Estimated by a model fitted to DFT

crystal; functional; remark; ideal work of separation [J/m2]
Mo2N(100)/KCuO2(010); surrogate r2SCAN+rVV10; this method failed a lab check: work of separation; 0.33
Fd-3m LaRh2(111) on R-3 La4Ti3O12(01-12); surrogate r2SCAN+rVV10; this method failed a lab check: work of separation; 2.35
Pnma Cr3C2(001) on R-3c Ni3C(11-23); surrogate r2SCAN+rVV10; -; 4.91
Cu(111) on Ca-terminated CaZrO3(010) (orthorhombic perovskite structure); surrogate r2SCAN+rVV10; this method failed a lab check: a work of adhesion's change between two substrates; 1.14
4H SiC(0001)A/Rb2O(111); surrogate r2SCAN+rVV10; -; 0.57
CoSn2(101)/Sr2Sn(100); surrogate r2SCAN+rVV10; this method failed a lab check: work of separation; 1.12
Ti(10-11)/Cu3Au(111); surrogate r2SCAN+rVV10; -; 3.72
TiTc(111)/Ag3PS4(010); surrogate r2SCAN+rVV10; this method failed a lab check: work of separation; 3.15
Tl(0001) on ZnO(10−10) (wurtzite structure); surrogate r2SCAN+rVV10; this method failed a lab check: a work of adhesion's change between two substrates; 0.77
Pm-3n W(100) on P21/m HfSe3(001); surrogate r2SCAN+rVV10; this method failed a lab check: work of separation; 2.47
Ag(100)/LuIr2(100); surrogate r2SCAN+rVV10; -; 2.59
W2C(010)/Tm(0001); surrogate r2SCAN+rVV10; -; 4.44
ThP(100)/Ge(111); surrogate r2SCAN+rVV10; this method failed a lab check: work of separation; 1.51
Sn(100)/La2BiO2(103); surrogate r2SCAN+rVV10; -; 0.91
SrMg2Sb2(0001)/SrZn2As2(0001); surrogate r2SCAN+rVV10; -; 0.89
LuPd(110)/InTaO4(010); surrogate r2SCAN+rVV10; this method failed a lab check: work of separation; 2.66
Fd-3m MgSc2S4(110) on Cc Cu2SiS3(010); surrogate r2SCAN+rVV10; -; 0.73
CoAl(110) on Ca-terminated CaSnO3(010) (orthorhombic perovskite structure); surrogate r2SCAN+rVV10; this method failed a lab check: a work of adhesion's change between two substrates; 1.15
Ti3SiC2(0001)/BaCO3(100); surrogate r2SCAN+rVV10; this method failed a lab check: work of separation; 1.58
Sc2Te3(001)/As2S3(010); surrogate r2SCAN+rVV10; -; 0.41
Pm-3m LuMg(111) on Pnma SrCO3(001); surrogate r2SCAN+rVV10; this method failed a lab check: work of separation; 1.28
Fm-3m ThGe(100) on Fm-3m Al(100); surrogate r2SCAN+rVV10; -; 1.72
LaPt2(111)/CoPt(101); surrogate r2SCAN+rVV10; -; 3.4
IrO2(100)/CsCuO(110); surrogate r2SCAN+rVV10; this method failed a lab check: work of separation; 0.97